Estimated by a model fitted to DFT

hexagonal lanthanum oxide, Ga–Ta complex (Ga_La–Ta_La) by ML-HSE06 hybrid DFT => binding energy (positive if they attract) (Ga_La(-2) + Ta_La(-2) → Ga_La–Ta_La(-4)) 0.14 eV
zinc telluride (space group F4̄3m, cubic), pair made of a missing Zn atom and a vanadium interstitial defect by surrogate HSE06 hybrid DFT => binding energy (positive if they attract) (v_Zn(-1) + vanadium_i(+2) → v_Zn–vanadium_i(+1)) 1.51 eV
w-aluminum nitride, Mn–Na complex (Mn_Al–Na_Al) by ML-HSE06 hybrid DFT => binding energy (positive if they attract) (Mn_Al(+1) + Na_Al(0) → Mn_Al–Na_Al(+1)) 1.1 eV
wurtzite GaN (space group P63mc), As on N's site next to Te on N's site by surrogate HSE06 hybrid DFT => binding energy (positive if they attract) (Fermi level at the valence band's top) 0.55 eV
monoclinic gallium oxide, Zn–O complex (Zn_Ga–Oᵢ) by ML-HSE06 hybrid DFT => binding energy (positive if they attract) (between neutral defects) 1.29 eV
zinc-blende CdTe (space group F-43m), Be on Cd's site next to interstitial N by ML-estimated HSE06 hybrid DFT => binding energy (positive if they attract) (Be_Cd(0) + N_i(0) → Be_Cd–N_i(0)) 0.44 eV
4H-silicon carbide, Sn–Be complex (Sn_Si–Beᵢ) by ML-HSE06 hybrid DFT => binding energy (positive if they attract) (Sn_Si(0) + Be_i(0) → Sn_Si–Be_i(0)) 0.19 eV
HfSiO4 (space group I41/amd), Cd on Hf's site next to Zr on Hf's site by ML-estimated HSE06 hybrid DFT => binding energy (positive if they attract) (Cd_Hf(-1) + Zr_Hf(0) → Cd_Hf–Zr_Hf(-1)) 0.08 eV